Approximate values from a learned model for materials that may not exist.

cubic GaN(110) with a cubic Sr₃SnO(110) overlayer | ML-r2SCAN+rVV10 (remark: this method failed a lab check) | work of separation (WoS) 1.18 J/m2
tetragonal MnPd(110) with a face-centered cubic Au(111) overlayer | ML-r2SCAN+rVV10 (remark: this method failed a lab check) | work of separation (WoS) 2.84 J/m2
H-phase Ti₂AlN(0001) with a face-centered cubic Pt(110) overlayer | ML-r2SCAN+rVV10 (remark: this method failed a lab check) | work of separation (WoS) 6.45 J/m2
Fm-3m LiF(100) on F-43m HoNiSb(100) | ML-r2SCAN+rVV10 (remark: this method failed a lab check) | work of separation (WoS) 0.48 J/m2
orthorhombic Bi₂TeO₅(100) with a rhombohedral SrSn₂As₂(0001) overlayer | ML-r2SCAN+rVV10 (remark: this method failed a lab check) | work of separation (WoS) 0.31 J/m2
Fe₃O(0001) (P3̄1c) with a hexagonal WC(112̄0) overlayer, coincidence cell 2 | ML-r2SCAN+rVV10 (remark: this method failed a lab check) | work of separation (WoS) 4.70 J/m2
hexagonal CdO(112̄0) with a NaCl-type ThP(100) overlayer | ML-r2SCAN+rVV10 (remark: this method failed a lab check) | work of separation (WoS) 2.28 J/m2
antiperovskite Ti₃AlC(111) with an orthorhombic PtSi(100) overlayer | ML-r2SCAN+rVV10 (remark: this method failed a lab check) | work of separation (WoS) 4.34 J/m2